# Estimates from a network trained on simulations for known or invented materials (not calculations)

Q: What does ML-r2SCAN+rVV10 with HSE06 band edges give for the ML MoSSe (Se side down)/Rh(100) interface (remark: this method failed a lab check)?
A: The electron barrier is 1.04 eV.

Q: What does ML-r2SCANh give for Zn₁₁Lu₂As₆O₂₉ (space group R3̄m, rhombohedral)?
A: The formation energy is -1.79 eV per atom.

Q: What does ML-r²SCAN give for In₂Zn₂Ba (space group I4/mmm, tetragonal)?
A: The mean linear thermal expansion at 300 K is 19.0 ppm/K.

Task: estimate the ML-r2SCAN+rVV10 with HSE06 band edges result for ZnTiO₃(0001) covered by Bi₂Te₂Se(0001).
Answer: valence offset (film less substrate) 1.35 eV

Q: What does ML-r²SCAN give for the (102) surface of ZnSiN2 (space group I-42d) (from the bulk band edges)?
A: The ionization energy is 6.60 eV.

Q: What does ML-r2SCAN+rVV10 with HSE06 band edges give for monolayer GeSe on Rh(111) (remark: this method failed a lab check)?
A: The electron barrier is 0.79 eV.

Q: What does ML-r²SCAN give for IrK₂Br₂F₄ (space group C2/m, monoclinic)?
A: The hole mass is 5.4 m_e.

Task: estimate the ML-r²SCAN result for Ni₂SrP₂ (space group I4/mmm, tetragonal).
Answer: bulk modulus 83 GPa

Q: What does ML-HSE06 with spin–orbit coupling give for the GaAsSb (31.25% Sb)/In₀.₀₆₂₅Al₀.₈₁₂₅Ga₀.₁₂₅As interface, pseudomorphic on GaAs(001) (remark: this method failed a lab check)?
A: The hole barrier from the first layer into the second is 0.93 eV.

Task: estimate the ML-r²SCAN result for glassy Si₀.₇₉Sc₀.₁Ta₀.₁₁O₁.₈₃N₀.₁₁₇ (remark: a learned potential made the glass).
Answer: formation energy -2.84 eV/atom

Task: estimate the ML-r2SCAN with HSE06 band edges result for VPt₃ on diamond(111) (remark: this method failed a lab check).
Answer: electron barrier 4.17 eV

Task: estimate the ML-r²SCAN result for crystalline Ta3VN4 on amorphous Al2O3 with 4.5 O/nm² between them (remark: a learned potential made the glass; this method failed a lab check).
Answer: effective work function 5.00 eV

Task: estimate the ML-r²SCAN result for amorphous Al79Si21 oxide (remark: a learned potential made the glass).
Answer: formation energy -3.07 eV/atom

Task: estimate the ML-r²SCAN result for a neutral copper-site vacancy in Cu₃GaS₄ (space group I4̄2m, tetragonal) (in the copper-rich limit).
Answer: formation energy 1.89 eV

Q: What does an ML model of a dielectric-dependent hybrid with spin–orbit coupling give for β-Al1.25In0.5Ga0.25O3/β-Al0.5Ga1.5O3 on β-Al0.25Ga1.75O3(−201) (remark: this method failed a lab check)?
A: The hole barrier from the first layer into the second is 0.15 eV.

Task: estimate the ML-r2SCAN+rVV10 result for Bi₉In₂Al₇Ba₉Sb₆ (space group P2₁, monoclinic).
Answer: mean lattice thermal conductivity with one isotope of each element at 300 K by the Boltzmann equation in r2SCAN 0.72 W/(m K)

Task: estimate the ML-r²SCAN result for RuBe2AlB12 (space group C2/c).
Answer: bulk modulus 211 GPa

Q: What does ML-optB86b-vdW give for TiMg₃O₅ (space group R3̄, rhombohedral)?
A: The formation energy is -3.00 eV per atom.

Task: estimate the ML-r²SCAN result for Sr₄AlFeSb₂Ir₄ (space group I4/m, tetragonal).
Answer: predicted band gap 0.00 eV

Q: What does ML-HSE06 with spin–orbit coupling give for the AlAsSb (37.5% Sb)/In₀.₈₁₂₅Al₀.₁₈₇₅As₀.₈₇₅Sb₀.₁₂₅ interface, pseudomorphic on GaSb(001) (remark: this method failed a lab check)?
A: The hole barrier from the first layer into the second is -0.02 eV.

Task: estimate the ML-HSE06 with spin–orbit coupling result for the AlGaN (6.25% Al)/In₀.₃₁₂₅Al₀.₅₆₂₅Ga₀.₁₂₅N interface, pseudomorphic on AlN(101̄0) (remark: this method failed a lab check).
Answer: electron barrier from the first layer into the second -0.45 eV

Q: What does ML-r2SCAN+rVV10 give for RhNb3S8 (space group C2/c)?
A: The formation energy is -1.02 eV per atom.

Q: What does ML-r²SCAN give for the (01-12) surface of HfMo4C5 (space group R3m)?
A: The surface energy is 2.99 J/m².

Task: estimate the ML-r²SCAN result for GaKF₄ (space group I4/mcm, tetragonal).
Answer: electronic permittivity by r2SCAN 2.01

Task: estimate the ML-HSE06 on a learned potential's paths result for vacancy-mediated oxygen self-diffusion in CdCu₂O₄ (space group Fd3̄m, cubic) (ion charge: -2, path: the easiest).
Answer: migration barrier 0.95 eV

Q: What does ML-r2SCAN+U and HSE06 give for Sc₃P₂O₁₀H₂ (space group P2₁/c, monoclinic)?
A: The electronic permittivity is 3.15.

Q: What does ML-r²SCAN give for glassy W₈₇N₁₃ (at.%) (remark: a learned potential made the glass; the modulus is about 15% above a fully relaxed glass's)?
A: The Young's modulus is 236 GPa.

Q: What does ML-r2SCAN with HSE06 band edges give for interstitial N in Bi2ON2 (space group Cmc21) (remark: further charges may be stable)?
A: The transition level above valence band (+1/0) is 0.75 eV.

Task: estimate the ML-r2SCAN+rVV10 result for HfRu(110) on an AlInP₂(100) [zincblende (110)] substrate (remark: this method failed a lab check).
Answer: work of separation 2.82 J/m²

Task: estimate the ML-r2SCAN+rVV10 result for Ir₄Ga₈InMg₂ (space group P4̄, tetragonal).
Answer: plasma frequency 3.07 eV

Task: estimate the ML-r²SCAN result for Sc6Ta3FeCoRu9 (space group Cmm2).
Answer: plasma frequency 3.54 eV

Q: What does ML-r²SCAN give for a single Fe ↔ V site swap in Fe₃VAs₄ (space group Pm, monoclinic) (charge: 0)?
A: The energy to exchange two nearby atoms is 0.53 eV.